Surrogate-model predictions

Fe2B (101) deposited on SrZnO2 (101) / ML-predicted r²SCAN+rVV10 (remark: this method failed a lab check: work of separation) / work of separation: 1.29 J m-2